Estimated by a model fitted to DFT

Compound, Method, Remark, Work per unit area to separate the interface into two free surfaces [J/m²]
film of Bi2Te2Se (0001) [R-3m] on SrCuAs (11-20) [P6_3/mmc], ML-predicted r2SCAN+rVV10, -, 0.61
Pm-3m ScPd3(110) on Fm-3m Li2Te(111), ML-predicted r2SCAN+rVV10, this method failed a lab check: work of separation, 1.49
film of NiSb (0001) [P6_3/mmc] on ZnS (111)B [F-43m], ML-predicted r2SCAN+rVV10, this method failed a lab check: work of separation, 2.36
Fm-3m VN(100) on Fm-3m PrN(100), ML-predicted r2SCAN+rVV10, this method failed a lab check: work of separation, 1.22